Estimates, from a fitted model

# ML-estimated optical refractive index; ML-estimated band gap energy [eV]; ML-estimated mean atomic volume [Å³]; ML-estimated formation enthalpy [eV per atom]
PbIn6Se10 = 3.0 1.58 27 -0.61
Mn4As2Se11 (P-1) = 3.5 1.36 23 -0.45
NaInC3O8 = 1.6 4.83 11.9 -1.7
Cs3Na3MgGa2F14 = 1.4 8.38 15.8 -3.2
Mn3BVO7 = 2.1 2.27 11.1 -2.3
BaF2H4O2 = 1.5 7.89 10.7 -2.1
Al2TiO4.09F1.9H0.1 = 1.8 4.12 10.3 -3.5
GdSr4B3O10 = 1.7 5.82 13.6 -3.3
BaCsH3 = 1.8 4.13 25 -0.48
Pb2Mg3I4Br6 = 2.1 3.41 33 -1.2
ScClO3 = 1.7 5.81 14.6 -1.6
CaZn0.15Mg2.85GeN4 = 2.2 3.20 12.7 -0.9
AgLiSO4 = 1.6 4.83 12.3 -1.6
N2H8SnBr6 = 1.8 2.87 17.5 -0.61
TlNaO = 2.4 1.79 19.2 -1.1
SiNb2O7 = 2.1 3.66 13.0 -2.9